These calculated values have been blurred a little, so none is exact

Within approximate HSE06, one Lu atom in place of a host Hf atom with Lu substituting for Hf as its nearest neighbour in baddeleyite-type HfO2 (remark: the host may rearrange around Lu_Hf–Lu_Hf(+1); a lower state of Lu_Hf–Lu_Hf(+1) may be missing; the host may rearrange around Lu_Hf–Lu_Hf(0)) is found to have an energy of the +1/0 transition above the valence band top of 0.43 eV.